Calculated results with some random noise added

approximate HSE06 predicts that migration of interstitial Ag in WS2 (P63/mmc) (bulk 2H, charge +1) has a migration barrier (within the (0 0 1) plane) of 0.44 eV.
approximate HSE06 predicts that Cu(i) in charge state 0 in bulk hexagonal BN (unpaired electrons: 1) has an energy barrier for diffusion (excluding formation) (within the (0 0 1) plane) of 0.01 eV.
approximate HSE06 gives a complex of P replacing a Si atom and P in place of one Si atom in beta-Si3N4 a 0/-2 thermodynamic level (from VBM) of 4.46 eV.
approximate HSE06 predicts that the Lu_Hf-Mg_Hf complex in monoclinic HfO2 (remark: the host may rearrange around Lu_Hf–Mg_Hf(+1); the host may rearrange around Mg_Hf(+1)) has a complex binding energy, Lu_Hf(0) + Mg_Hf(+1) → Lu_Hf–Mg_Hf(+1) of 0.47 eV.
approximate HSE06 gives the nearest-neighbour pair of an extra H atom between lattice sites and one Si atom in place of a host As atom in ZB GaAs a binding energy, neutral complex from neutral partners of 2.02 eV.
approximate HSE06 predicts that B on Si's site next to interstitial Cu in diamond cubic Si (Fd-3m) has a neutral-state association energy of 1.5 eV.
approximate HSE06 predicts that the 1NN complex of P occupying one C site with the Al-on-C substitution in C (Fd-3m) has a binding energy in the neutral charge state of 3.92 eV.
approximate HSE06 gives the As_N-P_N complex in wurtzite GaN a binding energy for all-neutral constituents of 0.1 eV.
approximate HSE06 gives the Ca_Zr-Ti_Zr complex in monoclinic ZrO2 (remark: the host may rearrange around Ca_Zr–Ti_Zr(0)) a transition level above valence band (0/-2) of 1.53 eV.
approximate HSE06 gives the Be_Ga-V_Ga pair in CuAu-I ordered InGaAs2 (P-4m2) (an ordered alloy) (remark: Be_Ga–v_Ga can rearrange into a lower defect; v_Ga can rearrange into a lower defect) a binding energy when E_F lies at the conduction band's bottom of -0.48 eV.
approximate HSE06 predicts that a complex of Hf replacing a Ga atom and a Sn_Ga substitution in β-Ga2O3 has a binding energy (Fermi level at the host's own trapped hole's level) of -0.37 eV.
approximate HSE06 predicts that Hf at an In site next to a W atom occupying an In site in crystalline InGaZnO4, with Ga and Zn ordered in rows has a binding energy for E_F pinned at the conduction band's bottom of -0.09 eV.
approximate r2SCAN gives Au_Pt bound to a nearest-neighbour Pt vacancy in Pt (Fm-3m) (fcc) a rate-limiting migration barrier (in all three dimensions) of 1.35 eV.
approximate HSE06 gives Be on Al's site next to Mg on Al's site in wurtzite AlN a reaction energy gain for Be_Al(0) + Mg_Al(-1) → Be_Al–Mg_Al(-1) of 0.16 eV.
approximate HSE06 predicts that C interstitial in the -2 charge state in wurtzite BeO has a migration barrier (in all three dimensions) of 1.69 eV.
approximate r2SCAN gives chlorine hopping via vacancies in LaAlO3 (R-3c) (rhombohedral, on O's site, paired with a vacancy of O, charge +1) (remark: The final single points moved r2SCAN's barrier by +0.20 eV, so it depends on the k-points, or on which electronic state a run finds) a migration barrier (at least along [1 1 0]) of 3.56 eV.
approximate r2SCAN gives Si on Al moving with a neighbouring V_Al in charge state -2 in Al2O3 (C2/m) (θ-phase) a migration barrier (along [0 1 0]) of 3.47 eV.
approximate HSE06 gives P in place of one C atom paired with P on the Si site in 4H-SiC a transition level above valence band (+2/0) of 2.4 eV.
approximate HSE06 predicts that a single Zr atom replacing La in the first coordination shell of a single Ge atom replacing La in hexagonal La2O3 (P-3m1) (remark: Ge_La–Zr_La(0) has rearranged away from the named sites; the host may rearrange around Ge_La–Zr_La(0)) has an energy of the +2/0 transition above the valence band top of 3.07 eV.
approximate HSE06 predicts that P on Si's site next to a vacancy of Si in hafnon, HfSiO4 (remark: P_Si–v_Si(+1) can rearrange into a lower defect; P_Si–v_Si can rearrange into a lower defect) has a thermodynamic charge transition level (+1/0) from the valence band of 2.35 eV.
approximate HSE06 gives the nearest-neighbour pair of a single N vacancy and the B-on-Si substitution in Si2N2O (Cmc21) (remark: B_Si–v_N(+2) can rearrange into a lower defect; B_Si–v_N can rearrange into a lower defect) a (+2/0) level measured from the valence band maximum of 1.07 eV.
approximate HSE06 predicts that Ge substituting for Y in bixbyite Y2O3 (remark: some electrons of Ge_Y(-2) may be the host's own; some electrons of Ge_Y(-3) may be the host's own) has a ε(-2/-3) referenced to the valence band edge of 5.17 eV.
approximate r2SCAN gives the +1 state of interstitial Cu atoms in rutile TiO2 a rate-limiting migration barrier (along [0 0 1]) of 0.13 eV.
approximate HSE06 predicts that the N interstitial carrying total charge +1 in MgO (Fm-3m) (rock-salt, unpaired electrons: 2) has a diffusion barrier (in all three dimensions) of 3.12 eV.
approximate HSE06 predicts that Ag on Zn's site next to a vacancy of Zn in cubic ZnS (remark: Ag_Zn–v_Zn can rearrange into a lower defect) has a binding energy for Ag_Zn(-1) + v_Zn(0) → Ag_Zn–v_Zn(-1) of 0.7 eV.
approximate HSE06 predicts that the V_Zr defect in the first coordination shell of substitutional F on the O site in ZrSiO4 (I41/amd) (remark: the host may rearrange around v_Zr(0)) has a binding energy (positive if they attract) (between neutral defects) of 5.46 eV.
approximate HSE06 gives Sr in place of one Hf atom next to Y replacing a Hf atom in HfZrO4 (Pc) (an ordered alloy) a -1/-3 thermodynamic level (from VBM) of 1.58 eV.
approximate r2SCAN predicts that mobile interstitial F [-1] in CdTe (zinc-blende) has a kinetic barrier to long-range diffusion (in all three dimensions) of 0.89 eV.
approximate HSE06 gives zinc on the tin site next to zinc in place of one tin atom in rutile SnO2 (remark: the host may rearrange around Zn_Sn–Zn_Sn(0)) a binding energy (positive if they attract) (Zn_Sn(0) + Zn_Sn(0) → Zn_Sn–Zn_Sn(0)) of 2.01 eV.
approximate HSE06 predicts that Cd on the In site paired with a P atom occupying an In site in zinc-blende InP has a E_B (neutral) of 1.92 eV.